Task: estimate the ML-r2SCAN+rVV10 result for RbSbH2Cl8 (P-1, triclinic).
Answer: heat of formation -1.10 eV per atom

Q: What does ML-r2SCAN give for TiZnGa12CuAg2 (P-4m2, tetragonal)?
A: The unscreened plasma frequency is 4.80 eV.